Surrogate-model predictions

Task: estimate the ML-estimated r²SCAN+rVV10 result for the Pt(001)/Li3PO4(010) (lithiophosphate structure) interface (remark: this method failed a lab check: a work of adhesion's change between two substrates).
Answer: interfacial cleavage energy 0.76 J m⁻²

Task: estimate the ML-estimated r²SCAN+rVV10 result for P63/mmc Co(10-11) on Ibam SiSe2(110) (remark: this method failed a lab check: work of separation).
Answer: work of separation (WoS) 0.82 J m⁻²

Task: estimate the ML-estimated r²SCAN+rVV10 result for the Pt(111)/Fe2B(101) interface.
Answer: work of separation (WoS) 4.46 J m⁻²

Q: What does ML-estimated r²SCAN+rVV10 give for the K2PdCl4(100)/Sm2O2S(0001) interface?
A: The work of separation (WoS) is 0.23 J m⁻².

Task: estimate the ML-estimated r²SCAN+rVV10 result for the HoHg(100)/K(100) interface.
Answer: work of separation (WoS) 0.98 J m⁻²

Task: estimate the ML-estimated r²SCAN+rVV10 result for the In(110)/trigonal GeO2(10-11) interface (remark: this method failed a lab check: work of separation).
Answer: work of separation (WoS) 1.54 J m⁻²

Task: estimate the ML-estimated r²SCAN+rVV10 result for the Pt(100)/K(100) interface.
Answer: work of separation (WoS) 1.95 J m⁻²

Q: What does ML-estimated r²SCAN+rVV10 give for the LaSe(100)/Cu2GeTe3(010) interface?
A: The work of separation (WoS) is 1.03 J m⁻².

Task: estimate the ML-estimated r²SCAN+rVV10 result for the MgAg(110)/Y3Ge4(001) interface.
Answer: work of separation (WoS) 1.62 J m⁻²

Q: What does ML-estimated r²SCAN+rVV10 give for the PdHg(110)/Bi2Ru2O7(111) interface?
A: The work of separation (WoS) is 1.03 J m⁻².

Task: estimate the ML-estimated r²SCAN+rVV10 result for the Re(10-11)/HfB2(11-20) interface.
Answer: work of separation (WoS) 5.29 J m⁻²

Q: What does ML-estimated r²SCAN+rVV10 give for the SrHg(111)/NbSi2(0001) interface?
A: The work of separation (WoS) is 1.78 J m⁻².

Q: What does ML-estimated r²SCAN+rVV10 give for the CaZn2P2(0001)/Cs2Se3(110) interface?
A: The work of separation (WoS) is 0.43 J m⁻².

Q: What does ML-estimated r²SCAN+rVV10 give for the ZnO(0001)B/hexagonal GaN(0001)A interface?
A: The work of separation (WoS) is 4.34 J m⁻².

Task: estimate the ML-estimated r²SCAN+rVV10 result for P6/mmm SrPd5(10-10) on Fm-3m CaF2(111) (remark: this method failed a lab check: work of separation).
Answer: work of separation (WoS) 0.61 J m⁻²

Task: estimate the ML-estimated r²SCAN+rVV10 result for the Ta(111)/Nb5N6(0001) interface.
Answer: work of separation (WoS) 4.3 J m⁻²